Estimates for ideal, clean interfaces

film of rhombohedral LiPb(01-12) on cubic thallium bromide (110) by ML-predicted r2SCAN+rVV10 (remark: this method failed a lab check: work of separation) → work of interfacial separation 0.48 J m-2
P63/mmc Zr(0001) on Fm-3m ZrN(100) by ML-predicted r2SCAN+rVV10 → work of interfacial separation 2.97 J m-2
film of scandium(0001) on α-MoB-structured molybdenum monoboride (110) by ML-predicted r2SCAN+rVV10 (remark: this method has passed no lab check, and failed one on pairs that react) → work of separation (WoS) 4.04 J m-2
film of tetragonal CoPt(001) on trigonal GST(0001) by ML-predicted r2SCAN+rVV10 (remark: this method failed a lab check: work of separation) → work of interfacial separation 1.92 J m-2
film of bcc potassium(110) on cubic HoTl(110) by ML-predicted r2SCAN+rVV10 → work of interfacial separation 0.84 J m-2
I41/a BaMoO4(001) on Fd-3m ZnAl2O4(100) by ML-predicted r2SCAN+rVV10 → work of interfacial separation 1.95 J m-2
film of tetragonal tantalum dioxide (110) on cubic yttrium monoselenide (100) by ML-predicted r2SCAN+rVV10 → work of interfacial separation 1.41 J m-2
film of CuPd(110) on hafnium oxide (110) (polar orthorhombic hafnia type) by ML-predicted r2SCAN+rVV10 (remark: this method failed a lab check: a work of adhesion's change between two substrates) → work of separation (WoS) 1.62 J m-2
film of trigonal calcium magnesium nitride (0001) on cubic SiC2N4(111) by ML-predicted r2SCAN+rVV10 → work of interfacial separation 1.53 J m-2
P6/mmm NbB2(0001) on Fm-3m CoSi2(111) by ML-predicted r2SCAN+rVV10 → work of interfacial separation 4.53 J m-2
film of kagome CoSn(10-10) on orthorhombic scandium monosilicide (111) by ML-predicted r2SCAN+rVV10 → work of interfacial separation 2.64 J m-2
P4/mmm TaRu(101) on P-31m CdAs2O6(10-11) by ML-predicted r2SCAN+rVV10 (remark: this method failed a lab check: work of separation) → work of interfacial separation 3.37 J m-2
film of orthorhombic palladium monosilicide (011) on tetragonal digallium pentatelluride (100) by ML-predicted r2SCAN+rVV10 (remark: this method failed a lab check: work of separation) → work of interfacial separation 0.85 J m-2
film of cubic dysprosium dihydride (111) on rhombohedral RbHoS2(10-11) by ML-predicted r2SCAN+rVV10 (remark: this method failed a lab check: work of separation) → work of interfacial separation 0.76 J m-2
film of orthorhombic Ca3AsN(100) on zinc-blende beryllium telluride (110) by ML-predicted r2SCAN+rVV10 → work of interfacial separation 0.35 J m-2
film of trigonal Co2AlSi2(0001) on trigonal Sb2Te(0001) by ML-predicted r2SCAN+rVV10 → work of interfacial separation 0.69 J m-2
film of orthorhombic IrGe(001) on B2 TbMg(100) by ML-predicted r2SCAN+rVV10 → work of interfacial separation 3.6 J m-2
TiAl(101) on BeAl2O4(100) (olivine structure) by ML-predicted r2SCAN+rVV10 (remark: this method failed a lab check: a work of adhesion's change between two substrates) → work of separation (WoS) 1.86 J m-2
film of monoclinic gallium(III) selenide (010) on cubic lithium sulfide (110) by ML-predicted r2SCAN+rVV10 → work of interfacial separation 0.95 J m-2
film of cubic zirconium dodecaboride (100) on hexagonal ruthenium(0001) by ML-predicted r2SCAN+rVV10 → work of interfacial separation 4.71 J m-2
film of orthorhombic dinickel germanide (101) on hexagonal Y5Ge3(0001) by ML-predicted r2SCAN+rVV10 → work of interfacial separation 2.92 J m-2
P4/mbm Hf3Si2(100) on P63/m Nb3Te4(10-10) by ML-predicted r2SCAN+rVV10 → work of interfacial separation 2.38 J m-2
film of cubic tantalum nitride (100) on cubic rubidium fluoride (100) by ML-predicted r2SCAN+rVV10 (remark: this method failed a lab check: work of separation) → work of interfacial separation 0.51 J m-2
film of hexagonal tantalum diboride (10-12) on β-SiB3(100) by ML-predicted r2SCAN+rVV10 (remark: this method failed a lab check: work of separation) → work of interfacial separation 3.92 J m-2